Machine-learning estimates, not calculations

crystal & theory & remark & work of interfacial separation [J m⁻²] \\
\hline
TbHg(110) on monoclinic MoO2(100) & surrogate r²SCAN+rVV10 & - & 2.58 \\
RbCl(100) on MgCN2(01-12) & surrogate r²SCAN+rVV10 & - & 0.29 \\
TiC(100) on In4Sn3O12(01-1) & surrogate r²SCAN+rVV10 & this method failed a lab check: work of separation & 1.61 \\
SrY2O4(001) on LaOF(100) & surrogate r²SCAN+rVV10 & - & 0.99 \\
hexagonal La(0001) on HoNiSb(110) & surrogate r²SCAN+rVV10 & this method failed a lab check: work of separation & 2.17 \\
SmRh(100) on Bi2Al4O9(001) & surrogate r²SCAN+rVV10 & this method failed a lab check: work of separation & 2.75 \\
MnAs(10-10) on GeSe(001) & surrogate r²SCAN+rVV10 & this method failed a lab check: work of separation & 0.93 \\
MgV2O6(001) on CeO2(110) & surrogate r²SCAN+rVV10 & - & 0.65 \\
FeNi(101) on hexagonal YSi2(10-11) & surrogate r²SCAN+rVV10 & - & 2.98 \\
CuAlTe2(001) on AgGaSe2(101) & surrogate r²SCAN+rVV10 & - & 0.75 \\
P4/mmm MnIr(112) on P63/mmc TlInS2(10-12) & surrogate r²SCAN+rVV10 & this method failed a lab check: work of separation & 2.05 \\
Pt(111) on Pr2O2Se(0001) & surrogate r²SCAN+rVV10 & this method failed a lab check: work of separation & 1.49 \\
V3Ge(110) on RbCl(100) & surrogate r²SCAN+rVV10 & this method failed a lab check: work of separation & 0.57 \\
ZrSi2(001) on LaMg2(110) & surrogate r²SCAN+rVV10 & - & 2.23 \\
CuGaSe2(101) on cubic CdS(110) & surrogate r²SCAN+rVV10 & - & 0.53 \\
ScGe2(010) on Si3Ge(112) [diamond structure (110)] & surrogate r²SCAN+rVV10 & this method failed a lab check: work of separation & 2.29 \\
Ag3Sn(001) on ThTe(100) & surrogate r²SCAN+rVV10 & - & 2.64 \\
Ir(100) on Cr3C(011) & surrogate r²SCAN+rVV10 & - & 6.02 \\
Cd(0001) on BeO(10-10) & surrogate r²SCAN+rVV10 & this method failed a lab check: work of separation & 0.49 \\
P63/mmc Os(0001) on P4/mmm FePt(101) & surrogate r²SCAN+rVV10 & - & 5.2 \\
HfH2(101) on BaO(100) & surrogate r²SCAN+rVV10 & this method failed a lab check: work of separation & 0.84 \\
YbHg(110) on 4H SiC(11-20) & surrogate r²SCAN+rVV10 & this method failed a lab check: work of separation & 2.19 \\
P63/mcm Sc5Si3(10-10) on Fm-3m Yb(100) & surrogate r²SCAN+rVV10 & - & 2.06 \\
Cmcm CrB(010) on Fm-3m ScS(100) & surrogate r²SCAN+rVV10 & - & 2.4 \\